Rough figures, taken from calculations and perturbed at random

monoclinic HfO2, nearest-neighbor pair of substitutional Zr on the Hf sublattice and a F_O substitution by approximate HSE06 → (+1/0) level measured from the valence band maximum 4.8 eV